These notes report only estimates from a machine-learned model of what the named methods would give, not calculations or measurements. Some random noise has been added.

For a film of Ni(111) on β-silicon nitride-structured Si3N4(0001) with O impurities at 1.2e15 cm⁻² at the interface (remark: this method failed its lab check), estimated r2SCAN+rVV10 gives the relaxed film-substrate work of separation as 1.38 J/m^2.
Note on the interface between TiAl(101) and NiGe(111) containing an amount of P equivalent to 0.67 ML (remark: this method has passed no lab check, and failed one on pairs that react): work of separation after relaxation with estimated r2SCAN+rVV10 is 1.38 J/m^2.
Checked the estimated DFT (r2SCAN) segregation energy (energy change on moving the dopant from inside the semiconductor to its most stable interface site) for an extra Pd atom between lattice sites where HfGe meets SiGe(100) (remark: an idealized interface) and got -1.8 eV.
What does estimated hybrid DFT (HSE06) give for the binding energy of H on the Se sublattice and an adsorbed Ta atom in adjacent positions in the WSe2 monolayer lattice (remark: all defects neutral)? 2.1 eV.
[estimated hybrid DFT (HSE06)] The association energy (neutral defects, positive if bound) for the complex formed by a Mn interstitial and a F interstitial in diamond cubic elemental silicon is about 0.51 eV.
For S on O's site next to interstitial Pd in α-quartz SiO2 (P3221), the binding energy (positive if they attract) (between neutral defects) expected from estimated hybrid DFT (HSE06) is 0.75 eV.
Turning to a vacancy of O next to Ag on Si's site in α-quartz SiO2 (P3221), the estimated hybrid DFT (HSE06) Eb (positive means attraction) for neutral defects amounts to 4.5 eV.
For a defect pair of W incorporated on the Ti sublattice and the Mn interstitial in rutile (TiO$_2$), we find the estimated hybrid DFT (HSE06) binding energy (positive if they attract) (between neutral defects) to be 2.18 eV.
With exchange and correlation described by estimated hybrid DFT (HSE06), the neutral binding energy (referenced to the two isolated neutral defects, positive if pairing is favoured) for the Hf adatom and one As atom in place of a host Mo atom in adjacent positions in the MoS2 monolayer lattice is 3.2 eV.
Next is an Au–Na defect pair (Au_i–Na_i) in 3C-SiC, where estimated hybrid DFT (HSE06) puts the binding energy E_b for neutral defects (energy cost of separating the pair) at 2.93 eV.
What does estimated hybrid DFT (HSE06) give for the pairing energy for neutral pair from neutral constituents (energy cost of separating the pair) of a N–Si defect pair (N_{Ge}–Si_{Ge}) in diamond-cubic Ge? 0.3 eV.
Q: What is the estimated hybrid DFT (HSE06) binding energy (positive if they attract) (between neutral defects) for Hf on La's site next to Ru on La's site in rhombohedral LaAlO3 (R-3c)? A: 1.2 eV.
The interfacial segregation energy (energy at the preferred interface site, taking the semiconductor interior as zero) for the C interstitial placed at the Rh-on-SiGe(100) interface (remark: an idealized interface), according to estimated DFT (r2SCAN), is -1.53 eV.
Applied to substitutional C on the Si site at the boundary between SiGe(100) and a film of TaSn2 (remark: an idealized interface), estimated DFT (r2SCAN) gives the bulk-to-interface segregation energy as about -0.4 eV.
Note that the estimated hybrid DFT (HSE06) binding energy (positive if they attract) (between neutral defects) for a defect pair of Al substituting for Sn and an interstitial B atom in tetragonal tin monoxide is -0.4 eV.
The estimated DFT (r2SCAN) result for the solute segregation energy (energy with the dopant at its preferred interface site less that with it in the semiconductor) of Au at an interstitial site at the buried interface of a-AlLaO3-covered Ge(100) (remark: an idealized interface; a learned potential made the glass) is about -0.94 eV.
System: an interstitial silver atom paired with a vacancy on the silicon sublattice in zircon (ZrSiO₄); functional: estimated hybrid DFT (HSE06); association energy (neutral pair from neutral constituents, positive if bound): about 9.17 eV.
This section concerns an extra Zn atom between lattice sites at the boundary between Si(111) and a film of VIr (relaxed from COD 2310206) (remark: an idealized interface), whose best-site segregation energy (interface minus semiconductor interior) in estimated DFT (r2SCAN) is about -1.9 eV.
